Estimated by a model fitted to DFT

1. θ-Al2O3, O interstitial immediately neighbouring a single F interstitial: ML-predicted HSE06 charge-neutral pair binding energy 0.97 eV
2. 4H-SiC (P63mc), Mo on the C site paired with a F atom at an interstitial site: ML-predicted HSE06 energy gain upon Mo_C(+2) + F_i(+1) → Mo_C–F_i(+3) 0.19 eV
3. low quartz (SiO2), first-neighbour pair formed by P substituting for Si and the Re_Si substitutional defect: surrogate HSE06 (remark: shallow levels aren't counted) +3/+2 level, VBM-referenced 0.78 eV
4. polar orthorhombic HfO2, Re_Hf substitution paired with a vacant hafnium site: surrogate HSE06 (remark: shallow levels aren't counted) (-2/-3) level measured from the valence band maximum 3.55 eV
5. crystalline InGaZnO4, with Ga and Zn ordered in rows, Ca-on-In substitution in the first coordination shell of an empty In lattice site: ML-estimated HSE06 (remark: shallow levels aren't counted) ε(-1/-3) referenced to the valence band edge 1.7 eV
6. monoclinic ZrO2, nearest-neighbor pair of nitrogen in place of one oxygen atom and barium in place of one zirconium atom: ML-HSE06 pair binding energy for a Fermi level at the host's own trapped hole's level 1 eV
7. wurtzite GaN, single Ga interstitial directly beside Be at an interstitial site: estimated HSE06 charge-neutral pair binding energy 0.7 eV